Machine-learning estimates, not calculations

| compound | functional | remark | ideal work of separation [J m⁻²] |
|---|---|---|---|
| NiB(110)/GaAs(100) junction | ML-predicted r²SCAN+rVV10 | this method failed a lab check: work of separation | 1.99 |
| Re(0001)–NaF(001) interface | ML-predicted r²SCAN+rVV10 | this method failed a lab check: a work of adhesion's change between two substrates | 0.41 |